Rough figures, taken from calculations and perturbed at random

formula	symmetry	case	functional	remark	result
polar orthorhombic HfO2	-	complex of Al in place of one Hf atom and a La atom occupying a Hf site	approximate HSE06	the host may rearrange around Al_Hf–La_Hf(+1); the host may rearrange around Al_Hf(+1); the host may rearrange around La_Hf(+2)	binding energy when E_F lies at the host's own trapped hole's level 1.11 eV
alpha-quartz SiO2	P3221	one C atom in place of a host Si atom directly beside a vacancy left by a missing Si atom	approximate HSE06	C_Si–v_Si(-4) may not be converged; C_Si–v_Si can rearrange into a lower defect; some electrons of C_Si(-2) may be the host's own; the host may rearrange around C_Si(-2); v_Si(-4) may not be converged	binding energy when E_F lies at the conduction band's bottom 0.22 eV
zinc-blende SiC	-	N replacing a C atom beside N on the C site	approximate HSE06	-	binding energy of the complex formed via N_C(+1) + N_C(+1) → N_C–N_C(+2) -0.88 eV
bixbyite In2O3	-	substitutional gallium on the indium sublattice paired with a F_i interstitial	approximate HSE06	Ga_In–F_i(+1) can rearrange into a lower defect; Ga_In–F_i(+1) is lower with its parts further apart; Ga_In–F_i can rearrange into a lower defect; F_i(+1) can rearrange into a lower defect; F_i can rearrange into a lower defect	binding energy (positive if they attract) (Ga_In(0) + F_i(+1) → Ga_In–F_i(+1)) 0.48 eV